Task: estimate the ML-r2SCAN+U result for Sr3Rh2O6 [P-1, #2] (remark: without LO-TO splitting).
Answer: highest phonon wavenumber at q = 0 (without LO–TO splitting) 600 1/cm

Q: What does ML-r2SCAN+U give for BaScCuFeO5 [I4/mmm, #139] (remark: without LO-TO splitting)?
A: The highest phonon wavenumber at q = 0 (without LO–TO splitting) is 688 1/cm.